Calculated results with some random noise added

* HfZrO4 (Pc), Ga on Hf's site next to W on Hf's site, an ordered alloy: approximate HSE06 (remark: a level of Ga_Hf–W_Hf may be missing) -1/-2 thermodynamic level below the CBM 1.22 eV
* zinc-blende CdTe, gallium replacing a cadmium atom paired with indium in place of one cadmium atom: approximate HSE06 transition level below conduction band (+2/0) 0.38 eV
* SiGe, ordered as zinc blende (the real alloy is random), P_Si-P_Si complex: approximate HSE06 (remark: P_Si–P_Si(+2) can rearrange into a lower defect; P_Si–P_Si can rearrange into a lower defect) transition level below conduction band (+2/+1) 0.63 eV
* diamond (C), S_C substitutional defect next to S at a site normally held by C: approximate HSE06 0/-1 transition level relative to the CBM (downward) 0.98 eV
* 4H-SiC, B on C's site next to a vacancy of Si: approximate HSE06 (remark: B_C–v_Si(-1) can rearrange into a lower defect; B_C–v_Si(-2) can rearrange into a lower defect; B_C–v_Si can rearrange into a lower defect) -1/-2 thermodynamic level below the CBM 1.42 eV
* monoclinic ZrO2 (P21/c), nearest-neighbour configuration of the C-on-O substitution and Ca occupying one Zr site: approximate HSE06 (remark: the host may rearrange around C_O–Ca_Zr(+2); the host may rearrange around C_O–Ca_Zr(+1)) ε(+2/+1) measured down from the conduction band edge 2.68 eV
* orthorhombic Si2N2O, interstitial hydrogen beside aluminum on the silicon site: approximate HSE06 +1/0 thermodynamic level below the CBM 6.56 eV
* cubic Y2O3, O vacancy beside substitutional N on the O sublattice: approximate HSE06 CBM-referenced depth of ε(+1/0) 2.24 eV
* bixbyite In2O3, substitutional N on the O site as a nearest neighbour of interstitial H: approximate HSE06 (remark: N_O–H_i(+4) may not be converged) energy of the +4/+3 transition below the conduction band bottom 1.51 eV
* α-Al2O3 (R-3c), Ca_Al-N_O complex: approximate HSE06 distance of the 0/-1 level below the conduction band 5.23 eV
* β-Ga2O3, nearest-neighbour configuration of a single Ca atom replacing Ga and Be on the Ga sublattice: approximate HSE06 CBM-referenced depth of ε(0/-1) 2.86 eV
* α-quartz SiO2 (P3221), first-neighbour pair formed by substitutional C on the Si site and N occupying one O site: approximate HSE06 (remark: the host may rearrange around C_Si–N_O(+1)) transition level below conduction band (+1/0) 5.59 eV
* 2H-WS2 (P63/mmc), nearest-neighbor pair of a vacancy on the sulfur site and substitutional chlorine on the sulfur sublattice: approximate HSE06 transition level below conduction band (+1/0) 1.28 eV
* 2H-AlN, Be on Al's site next to Ca on Al's site: approximate HSE06 ε(0/-1) measured down from the conduction band edge 4.66 eV